1. Sr11Hf4Sc6Sn15Au4 (space group Cm): ML-DFT (r2SCAN) formation energy -0.72 eV atom⁻¹
2. BaNd2ZnS5 (space group I4/mcm): ML-r²SCAN+rVV10 formation energy -2.11 eV atom⁻¹
3. CuZn2Al (space group Pmm2): ML-DFT (r2SCAN) formation energy -0.05 eV atom⁻¹
4. FeInPdO4 (space group P-4m2): ML-r²SCAN+U formation energy -1.41 eV atom⁻¹
5. La2Si4TeRh2 (space group Pmm2): ML-DFT (r2SCAN) formation energy -0.92 eV atom⁻¹
6. SrCa2RhO6 (space group P21/c): ML-r²SCAN+U formation energy -2.21 eV atom⁻¹
7. TiRuF8 (space group P21/c): ML-r²SCAN+rVV10 formation energy -2.79 eV atom⁻¹
8. Hg5Zn7S12 (space group P21): ML-r²SCANh formation energy -0.68 eV atom⁻¹
9. Ti3O3N2 (space group R-3m): ML-hybrid DFT (HSE06) formation energy -2.42 eV atom⁻¹
10. CsK2CaF5 (space group Immm): ML-DFT (r2SCAN) formation energy -3.37 eV atom⁻¹
11. ScMgAu2 (space group P4/mmm): ML-DFT (r2SCAN) formation energy -0.76 eV atom⁻¹
12. Cs2BaTe2 (space group Ibam): ML-r²SCAN+rVV10 formation energy -1.49 eV atom⁻¹
13. Ac2GeI2 (space group R-3m): ML-r²SCAN+rVV10 formation energy -1.46 eV atom⁻¹
14. In2Al3Bi (space group C2/m): ML-DFT (r2SCAN) formation energy 0.13 eV atom⁻¹
15. K3O2F (space group P4/mmm): ML-r²SCAN+rVV10 formation energy -1.74 eV atom⁻¹
16. Ba2Pd3Si3 (space group Immm): ML-DFT (r2SCAN) formation energy -0.69 eV atom⁻¹
17. Ta2WO8 (space group Cmm2): ML-r²SCAN+U formation energy -2.78 eV atom⁻¹
18. Ca2Ir2Ge (space group C2/c): ML-DFT (r2SCAN) formation energy -0.70 eV atom⁻¹
19. Mg2AlSn9N12 (space group P-3m1): ML-DFT (r2SCAN) formation energy -0.16 eV atom⁻¹
20. Hf7In2 (space group I-4m2): ML-DFT (r2SCAN) formation energy -0.10 eV atom⁻¹
21. Pd2Au3Ga8 (space group P2/m): ML-DFT (r2SCAN) formation energy -0.28 eV atom⁻¹
22. K(NH3)2Br (space group Pca21): ML-r²SCAN+rVV10 formation energy -0.67 eV atom⁻¹
23. LiDy2Np2CuTe2 (space group Cmcm): ML-DFT (r2SCAN) formation energy -0.84 eV atom⁻¹
24. Li4Ti2(SeO3)3(O2)3 (space group P2/c): ML-r²SCAN+U formation energy -1.85 eV atom⁻¹